# Learned estimates of DFT results for materials that may not exist

When IrSnS in P213 (at 300 K) is calculated with ML-DFT (r2SCAN), the 50% quantile of the κL-weighted phonon frequency distribution is 49.7 cm⁻¹.
When Pb₂In₃Cl₇ in Cc, #9 is calculated with ML-DFT (r2SCAN), the r2SCAN band gap without spin-orbit coupling is 2.62 eV.
We ran ML-DFT (r2SCAN) on La₂GeS₅ in P2₁/c, #14 and found that its h⁺ polaron binding energy is 66 meV.
We ran ML-DFT (r2SCAN) on Cs2GeO3 in P21/c and found that its frequency ω of the strongest infrared-active mode is 735 cm⁻¹.